amorphous Zn89In7Ga4 oxide / ML-r2SCAN+rVV10 (remark: a learned potential made the glass) / Young's modulus: 91 GPa
a-Hf–La–Al–O–N (18.6 at.% Hf, 17.1 at.% La, 2.3 at.% Al, 54 at.% O and 8.1 at.% N) / ML-r2SCAN+rVV10 (remark: a learned potential made the glass) / Young's modulus: 106 GPa
a-B–Al–Hf–O (18.4 at.% B, 11.9 at.% Al, 8.1 at.% Hf and 61.6 at.% O) / ML-r2SCAN+rVV10 (remark: a learned potential made the glass) / Young's modulus: 93 GPa
a-Zr–Ba–O (20.3 at.% Zr, 19.5 at.% Ba and 60.2 at.% O) / ML-r2SCAN+rVV10 (remark: a learned potential made the glass) / Young's modulus: 66 GPa